Surrogate-model predictions for known or invented materials

non-crystalline (In0.85Lu0.15)2O3 was studied in ML-r²SCAN+rVV10 (remark: a learned potential made the glass), where its Young's modulus equals 110 GPa.
Pmn21 Cu2CdSiSe4(010) on P-4m2 InGaP2(100) [zincblende (110)] was studied in ML-r²SCAN+rVV10 (remark: this method failed a lab check), where its work of separation equals 0.60 J/m².